crystal, space group, case, functional, result
VSiF₇, "Immm, #71", -, ML-r²SCAN+U and HSE06, static εr 4.8
MgIn₂SiN₄(102) surface, "I4̄, #82", -, ML-r²SCAN+rVV10, surface energy σ 2.1 J/m²
BaY2Ge2, P21/m, -, ML-r2SCAN, plasma energy 1.1 eV
Ir15GeAl4, C2/m, (100) surface, ML-r2SCAN, adsorption energy of CO calculated with the r²SCAN functional -2.2 eV